To the reader: each result here is what a machine-learned model estimates the named functional would give, not a calculation or measurement. Some random noise has been added.

Entry for the Au<sub>Si</sub>-Zn<sub>Ge</sub> complex in zinc-blende Si<sub>0.5</sub>Ge<sub>0.5</sub> (F-43m, modeled as an ordered alloy): ML-predicted hybrid DFT (HSE06) binding energy for neutral pair from neutral constituents (isolated defects minus complex) = about 1.07 eV.
For the In(101)/LiF(001) interface with 1.33 ML of O (remark: not checked against measurements), the relaxed adhesion energy (work per area to split the interface, minimized over which surface keeps the impurity) at the ML-predicted DFT (r2SCAN) level of theory is 0.4 J/m².
The ML-predicted hybrid DFT (HSE06) number for the incremental interstitial binding energy of a vacant site bordered by one Bi in substitutional positions in diamond-cubic germanium after capturing interstitial Ti (remark: all defects neutral) is 2.7 eV.
Based on ML-predicted hybrid DFT (HSE06), the complex binding energy for neutral pair from neutral constituents (positive means attraction) for a silver–strontium defect pair (Ag_Ge–Sr_Si) in zincblende Si0.5Ge0.5 (ordered arrangement of the alloy atoms) is estimated at about 1.9 eV.
The ML-predicted hybrid DFT (HSE06) number for the E_bind (positive if bound) for neutral defects of a vacancy–gallium defect pair (v_As–Ga_B) in cubic boron arsenide (F-43m, cubic) is about 2.5 eV.
Here the minimum segregation energy (interface minus semiconductor interior, at the most favourable site) for a single C atom replacing Si sitting between the Sn film and the Si(001) surface (remark: an idealized interface) is given by ML-predicted DFT (r2SCAN) as about -0.22 eV.
Checked the ML-predicted hybrid DFT (HSE06) interstitial trapping energy (energy before capture minus energy after, neutral charge states throughout) for the defect in Si made by adding the Mn interstitial to a vacancy decorated with one In on adjacent substitutional sites and got 2.3 eV.
Going by ML-predicted hybrid DFT (HSE06), the binding energy of the complex for neutral pair from neutral constituents (> 0 is attractive) for the Re_Ge–Sb_Ge pair in zincblende Si0.5Ge0.5 (ordered alloy) should be about 1.1 eV.
Here the interstitial trapping energy (energy before capture minus energy after, neutral charge states throughout) for Si containing an extra W atom between lattice sites attached to a cluster of four Se substituted next to a vacancy is given by ML-predicted hybrid DFT (HSE06) as about 0.4 eV.
Within ML-predicted r2SCAN+rVV10, the relaxed separation energy per unit area for corundum-type In2O3(0001) coated with Ag(001), with a sheet density of 3.2e14 Cl atoms per cm² at the boundary (remark: this method failed a lab check: a work of adhesion's change between two substrates) comes to about 0.78 J/m².
The ML-predicted DFT (r2SCAN) best-site segregation energy for interstitial Ag at the Mo2C/SiGe(001) interface (remark: an idealized interface) is about -2.0 eV.
For substitutional In at the buried interface of Pb-covered Si(110) (remark: an idealized interface), we find the ML-predicted DFT (r2SCAN) bulk-to-interface segregation energy to be -1.2 eV.
For the binding energy (positive if they attract) (between neutral defects) of a pair made of an Au dopant on a Zr site and an O monovacancy in ordered Hf0.5Zr0.5O2 (Pc, an ordered alloy), ML-predicted hybrid DFT (HSE06) yields about 5.20 eV.
For the tantalum-antimony pair (Ta_{i}–Sb_{Ge}) in diamond-cubic germanium, the binding energy (positive if they attract) (between neutral defects) at the ML-predicted hybrid DFT (HSE06) level of theory is 0.4 eV.
Q: What is the ML-predicted hybrid DFT (HSE06) pair stabilization energy (energy saved by combining two neutral defects into a neutral complex) for monolayer WS2 with an adsorbed Mn atom sitting right next to the Hf-on-W substitution? A: 2.5 eV.
